Estimates, from a fitted model

# ML-estimated lattice parameter c [Å]
Co7Ho6Si21 (P4/mbm, No. 127) = 7.3
Ba5Zn4Co8O21 (I4/m, No. 87) = 6.3
NdRuGe (P4/nmm) = 7.0
Er2CoAl4Ge2 (I4/mmm, No. 139) = 19.8
Nd3MoO6Cl3 (P63/m) = 5.5
Be3CrTe5 (P63/mcm) = 8.8
Y0.05Tb0.95 (P63/mmc, No. 194) = 8.6
Tm2Au (I4/mcm, No. 140) = 6.5
YZrNi7 (P63/mmc, No. 194) = 12.4